Approximate values from a learned model for possibly hypothetical materials (not first-principles results):

ML-DFT (r2SCAN) gives TiWFe2Os2Al2 [#122] an interband ε2 (0.5 eV) of 5.3.
ML-DFT (r2SCAN) predicts that Ti3ZnAl2 [#123] has an interband ε2 (0.5 eV) of 44.7.
ML-DFT (r2SCAN) predicts that Sr4Nb3SnIr [Cmmm] has an interband ε2 (0.5 eV) of 32.8.
ML-DFT (r2SCAN) gives Sc2CAlN [#123] an interband ε2 (0.5 eV) of 14.9.
ML-DFT (r2SCAN) gives Mo2Sr3Al4 [#12] an interband ε2 (0.5 eV) of 41.1.
ML-DFT (r2SCAN) predicts that Sc2Rh4Ti2Sn [#139] has an interband ε2 (0.5 eV) of 58.
ML-DFT (r2SCAN) gives Sc3Ga2Co6PRh2 [#160] an interband ε2 (0.5 eV) of 48.
ML-DFT (r2SCAN) predicts that BaSc9Au3 [#12] has an interband ε2 (0.5 eV) of 53.
ML-DFT (r2SCAN) predicts that Zr5GaBi3 [#193] has an interband ε2 (0.5 eV) of 71.
ML-r²SCAN+U predicts that Mn2AlO6 [P-31m] has an interband ε2 (0.5 eV) of 17.1.
ML-DFT (r2SCAN) predicts that Ag6AuP [#191] has an interband ε2 (0.5 eV) of 62.
ML-DFT (r2SCAN) predicts that Ag3Sn4Ga [C2/m] has an interband ε2 (0.5 eV) of 140.
ML-DFT (r2SCAN) gives ScNbCP [P63mc] an interband ε2 (0.5 eV) of 10.1.
ML-DFT (r2SCAN) predicts that YRu2Ga2 [#139] has an interband ε2 (0.5 eV) of 44.6.
ML-DFT (r2SCAN) predicts that Y2Cu3Al [#69] has an interband ε2 (0.5 eV) of 94.
ML-DFT (r2SCAN) gives ZrBiAu6 [#12] an interband ε2 (0.5 eV) of 62.
ML-DFT (r2SCAN) predicts that BaScCr2 [#123] has an interband ε2 (0.5 eV) of 26.5.
ML-DFT (r2SCAN) predicts that BaCa5Au6 [Cmmm] has an interband ε2 (0.5 eV) of 42.8.
ML-DFT (r2SCAN) gives La6Zr6VRuO8 [#63] an interband ε2 (0.5 eV) of 48.
ML-DFT (r2SCAN) predicts that La4Fe7As6 [#229] has an interband ε2 (0.5 eV) of 47.
ML-DFT (r2SCAN) predicts that Sc8ZnSn5Ge3Pt9 [#148] has an interband ε2 (0.5 eV) of 27.6.
ML-DFT (r2SCAN) gives LaSc4Ag5 [#123] an interband ε2 (0.5 eV) of 80.
ML-DFT (r2SCAN) predicts that Y2AlGeSi [#58] has an interband ε2 (0.5 eV) of 37.3.
ML-DFT (r2SCAN) predicts that Co3PC [#221] has an interband ε2 (0.5 eV) of 33.8.
ML-r²SCAN+rVV10 predicts that YCu2Bi2 [#129] has an interband ε2 (0.5 eV) of 36.7.
ML-DFT (r2SCAN) gives Sc6FeZn2 [#189] an interband ε2 (0.5 eV) of 61.
ML-DFT (r2SCAN) predicts that Ba5Zn6 [#19] has an interband ε2 (0.5 eV) of 66.
ML-DFT (r2SCAN) gives YPtAu2 [I4/mmm] an interband ε2 (0.5 eV) of 8.9.
ML-r²SCAN+rVV10 predicts that ScY3Sb4 [#65] has an interband ε2 (0.5 eV) of 2.46.
ML-DFT (r2SCAN) predicts that ScMgAu4 [#12] has an interband ε2 (0.5 eV) of 33.7.
ML-DFT (r2SCAN) gives NbCo2Zn [#225] an interband ε2 (0.5 eV) of 21.7.
ML-DFT (r2SCAN) gives Hf4AgSr [#65] an interband ε2 (0.5 eV) of 40.7.